Rb4Ce2Tl5Br5F12 in C2/c
functional: ML-DFT-HSE06
estimated band gap: 2.2 eV